{"compound": "a-SiO₂/(Al,Ge)O_x/a-HfO₂ (Al:Ge = 50:50 in the interlayer)", "method": "ML-r2SCAN meta-GGA", "remark": "a learned potential made the glass; this method failed a lab check; the HfO2 is largely crystalline", "threshold shift [V]": 0.121}
{"compound": "a-SiO₂/(Ba,Nd)O_x/a-HfO₂ (Ba:Nd = 75:25 in the interlayer)", "method": "ML-r2SCAN meta-GGA", "remark": "a learned potential made the glass; this method failed a lab check; the HfO2 is largely crystalline", "threshold shift [V]": -1.200}
{"compound": "a-SiO₂/(La,U)O_x/a-HfO₂ (La:U = 50:50 in the interlayer)", "method": "ML-r2SCAN meta-GGA", "remark": "a learned potential made the glass; this method failed a lab check; the HfO2 is largely crystalline", "threshold shift [V]": -0.327}
{"compound": "a-SiO₂/(Al,Pr)O_x/a-HfO₂ (Al:Pr = 50:50 in the interlayer)", "method": "ML-r2SCAN meta-GGA", "remark": "a learned potential made the glass; this method failed a lab check; the HfO2 is largely crystalline", "threshold shift [V]": -0.328}
{"compound": "a-SiO₂/(Ra,Yb)O_x/a-HfO₂ (Ra:Yb = 50:50 in the interlayer)", "method": "ML-r2SCAN meta-GGA", "remark": "a learned potential made the glass; this method failed a lab check; the HfO2 is largely crystalline", "threshold shift [V]": -0.773}
{"compound": "a-SiO₂/(Te,V)O_x/a-HfO₂ (Te:V = 50:50 in the interlayer)", "method": "ML-r2SCAN meta-GGA", "remark": "a learned potential made the glass; this method failed a lab check; the HfO2 is largely crystalline", "threshold shift [V]": -0.665}
{"compound": "a-SiO₂/(Tm,Lu)O_x/a-HfO₂ (Tm:Lu = 75:25 in the interlayer)", "method": "ML-r2SCAN meta-GGA", "remark": "a learned potential made the glass; this method failed a lab check; the HfO2 is largely crystalline", "threshold shift [V]": -0.243}
{"compound": "a-SiO₂/(Sr,P)O_x/a-HfO₂ (Sr:P = 50:50 in the interlayer)", "method": "ML-r2SCAN meta-GGA", "remark": "a learned potential made the glass; this method failed a lab check; the HfO2 is largely crystalline", "threshold shift [V]": -0.680}
{"compound": "a-SiO₂/(Ca,Mo)O_x/a-HfO₂ (Ca:Mo = 75:25 in the interlayer)", "method": "ML-r2SCAN meta-GGA", "remark": "a learned potential made the glass; this method failed a lab check; the HfO2 is largely crystalline", "threshold shift [V]": -0.673}
{"compound": "a-SiO₂/(Li,U)O_x/a-HfO₂ (Li:U = 75:25 in the interlayer)", "method": "ML-r2SCAN meta-GGA", "remark": "a learned potential made the glass; this method failed a lab check; the HfO2 is largely crystalline", "threshold shift [V]": -0.778}
{"compound": "a-SiO₂/(Ga,Po)O_x/a-HfO₂ (Ga:Po = 75:25 in the interlayer)", "method": "ML-r2SCAN meta-GGA", "remark": "a learned potential made the glass; this method failed a lab check; the HfO2 is largely crystalline", "threshold shift [V]": -0.291}
{"compound": "a-SiO₂/(Ra,Y)O_x/a-HfO₂ (Ra:Y = 75:25 in the interlayer)", "method": "ML-r2SCAN meta-GGA", "remark": "a learned potential made the glass; this method failed a lab check; the HfO2 is largely crystalline", "threshold shift [V]": -0.968}
{"compound": "a-SiO₂/(Dy,Ra)O_x/a-HfO₂ (Dy:Ra = 75:25 in the interlayer)", "method": "ML-r2SCAN meta-GGA", "remark": "a learned potential made the glass; this method failed a lab check; the HfO2 is largely crystalline", "threshold shift [V]": -0.604}
{"compound": "amorphous SiO2/HfO2 with an oxide layer of 75% Ca and 25% Tl", "method": "ML-r2SCAN meta-GGA", "remark": "a learned potential made the glass; this method failed a lab check; the HfO2 is largely crystalline", "threshold shift [V]": -0.967}
{"compound": "a-SiO₂/(Ta,Tm)O_x/a-HfO₂ (Ta:Tm = 50:50 in the interlayer)", "method": "ML-r2SCAN meta-GGA", "remark": "a learned potential made the glass; this method failed a lab check; the HfO2 is largely crystalline", "threshold shift [V]": -0.083}
{"compound": "amorphous SiO2/HfO2 with an oxide layer of 75% Ti and 25% Mg", "method": "ML-r2SCAN meta-GGA", "remark": "a learned potential made the glass; this method failed a lab check; the HfO2 is largely crystalline", "threshold shift [V]": -0.132}
{"compound": "a-SiO₂/(Ac,Sm)O_x/a-HfO₂ (Ac:Sm = 75:25 in the interlayer)", "method": "ML-r2SCAN meta-GGA", "remark": "a learned potential made the glass; this method failed a lab check; the HfO2 is largely crystalline", "threshold shift [V]": -0.575}
{"compound": "a-SiO₂/(La,Hg)O_x/a-HfO₂ (La:Hg = 50:50 in the interlayer)", "method": "ML-r2SCAN meta-GGA", "remark": "a learned potential made the glass; this method failed a lab check; the HfO2 is largely crystalline", "threshold shift [V]": -0.762}
{"compound": "a-SiO₂/(In,Yb)O_x/a-HfO₂ (In:Yb = 50:50 in the interlayer)", "method": "ML-r2SCAN meta-GGA", "remark": "a learned potential made the glass; this method failed a lab check; the HfO2 is largely crystalline", "threshold shift [V]": -0.173}
{"compound": "a-SiO₂/(P,U)O_x/a-HfO₂ (P:U = 50:50 in the interlayer)", "method": "ML-r2SCAN meta-GGA", "remark": "a learned potential made the glass; this method failed a lab check; the HfO2 is largely crystalline", "threshold shift [V]": -0.452}
{"compound": "a-SiO₂/(B,Ba)O_x/a-HfO₂ (B:Ba = 75:25 in the interlayer)", "method": "ML-r2SCAN meta-GGA", "remark": "a learned potential made the glass; this method failed a lab check; the HfO2 is largely crystalline", "threshold shift [V]": -0.684}
{"compound": "a-SiO₂/(Ga,La)O_x/a-HfO₂ (Ga:La = 75:25 in the interlayer)", "method": "ML-r2SCAN meta-GGA", "remark": "a learned potential made the glass; this method failed a lab check; the HfO2 is largely crystalline", "threshold shift [V]": -0.154}
{"compound": "amorphous SiO2/HfO2 with an oxide layer of 75% Ta and 25% W", "method": "ML-r2SCAN meta-GGA", "remark": "a learned potential made the glass; this method failed a lab check; the HfO2 is largely crystalline", "threshold shift [V]": -0.226}
{"compound": "a-SiO₂/(Ag,Ta)O_x/a-HfO₂ (Ag:Ta = 75:25 in the interlayer)", "method": "ML-r2SCAN meta-GGA", "remark": "a learned potential made the glass; this method failed a lab check; the HfO2 is largely crystalline", "threshold shift [V]": -0.857}
{"compound": "a-SiO₂/(Ge,Pm)O_x/a-HfO₂ (Ge:Pm = 75:25 in the interlayer)", "method": "ML-r2SCAN meta-GGA", "remark": "a learned potential made the glass; this method failed a lab check; the HfO2 is largely crystalline", "threshold shift [V]": -0.183}
{"compound": "a-SiO₂/(Ti,Rb)O_x/a-HfO₂ (Ti:Rb = 75:25 in the interlayer)", "method": "ML-r2SCAN meta-GGA", "remark": "a learned potential made the glass; this method failed a lab check; the HfO2 is largely crystalline", "threshold shift [V]": -0.692}
{"compound": "amorphous SiO2/HfO2 with an oxide layer of 75% P and 25% Nb", "method": "ML-r2SCAN meta-GGA", "remark": "a learned potential made the glass; this method failed a lab check; the HfO2 is largely crystalline", "threshold shift [V]": -0.473}
{"compound": "a-SiO₂/(Ga,Eu)O_x/a-HfO₂ (Ga:Eu = 50:50 in the interlayer)", "method": "ML-r2SCAN meta-GGA", "remark": "a learned potential made the glass; this method failed a lab check; the HfO2 is largely crystalline", "threshold shift [V]": -0.210}
{"compound": "a-SiO₂/(Nd,Ti)O_x/a-HfO₂ (Nd:Ti = 50:50 in the interlayer)", "method": "ML-r2SCAN meta-GGA", "remark": "a learned potential made the glass; this method failed a lab check; the HfO2 is largely crystalline", "threshold shift [V]": -0.301}
{"compound": "a-SiO₂/(Ga,Na)O_x/a-HfO₂ (Ga:Na = 50:50 in the interlayer)", "method": "ML-r2SCAN meta-GGA", "remark": "a learned potential made the glass; this method failed a lab check; the HfO2 is largely crystalline", "threshold shift [V]": -0.855}
{"compound": "amorphous SiO₂/HfO₂ gate stack with RaO_x dipole layer", "method": "ML-r2SCAN meta-GGA", "remark": "a learned potential made the glass; this method failed a lab check; the HfO2 is largely crystalline", "threshold shift [V]": -1.120}
{"compound": "a-SiO₂/(Mo,Ta)O_x/a-HfO₂ (Mo:Ta = 50:50 in the interlayer)", "method": "ML-r2SCAN meta-GGA", "remark": "a learned potential made the glass; this method failed a lab check; the HfO2 is largely crystalline", "threshold shift [V]": -0.286}